# Values estimated by a neural network for possibly hypothetical materials (not simulated directly)

[ML-HSE06 hybrid DFT] NaNdMgWO6 (P21): electronic dielectric constant = 3.86
[ML-HSE06, on the structure from r2SCAN] Mg2MnHfO6 (R3, no. 146): electronic dielectric constant = 4.65
[ML-r2SCAN and r2SCAN+rVV10] LaAl3Te6 (P2, no. 3): electronic dielectric constant = 7.53
[ML-r2SCAN meta-GGA] ScTaO4 (C2/c, no. 15): electronic dielectric constant = 4.83
[ML-r2SCAN meta-GGA] GaMo2WSe4S4 (P3m1, no. 156): r2SCAN electronic dielectric constant = 10.7
[ML-HSE06 hybrid DFT] PbSn2Te3 (P-3m1, no. 164): electronic dielectric constant = 31.4
[ML-HSE06 hybrid DFT] CdZnTeSe (R3m, no. 160): electronic dielectric constant = 6.71
[ML-HSE06 hybrid DFT] Y2Tl2ReP4SeS13 (P21): electronic dielectric constant = 5.57
[ML-r2SCANh] AlGeO2(AsO4) (P1, no. 1): electronic dielectric constant = 2.57
[ML-HSE06 hybrid DFT] Sr6P3N (R-3, no. 148): electronic dielectric constant = 5.67
[ML-HSE06 hybrid DFT] HoAsO4 (I41/amd): electronic dielectric constant = 3.21
[ML-r2SCANh] ZnHf2O5 (Pnma, no. 62): electronic dielectric constant = 4.00
[ML-HSE06 hybrid DFT] Si2P2O (P-3m1, no. 164): electronic dielectric constant = 6.00
[ML-r2SCAN meta-GGA] NaBaTiNbO6 (R3m): r2SCAN electronic dielectric constant = 5.25
[ML-r2SCAN meta-GGA] ThSeS (P3m1): r2SCAN electronic dielectric constant = 6.52
[ML-r2SCAN meta-GGA] K4Tl8La4SeO11 (Pm, no. 6): r2SCAN electronic dielectric constant = 5.42
[ML-HSE06 hybrid DFT] CdO2 (P21/c, no. 14): electronic dielectric constant = 3.69
[ML-HSE06 hybrid DFT] Ba3Sr3Ca2O8 (P63cm, no. 185): electronic dielectric constant = 3.49
[ML-r2SCAN meta-GGA] AuIn5Se4S4 (P-42m, no. 111): r2SCAN electronic dielectric constant = 7.39
[ML-r2SCAN+U and HSE06] NiSn2O4 (C2): electronic dielectric constant = 5.07
[ML-HSE06 hybrid DFT] AlPb2IO2F2 (P-1): electronic dielectric constant = 4.23
[ML-r2SCAN and r2SCAN+rVV10] CaCd3Cu2B2Se8 (I-42m, no. 121): electronic dielectric constant = 7.03
[ML-r2SCAN meta-GGA] BiTiTaO6 (P21212): r2SCAN electronic dielectric constant = 5.74
[ML-r2SCAN meta-GGA] Gd3Si2O8Br (Ima2): electronic dielectric constant = 3.69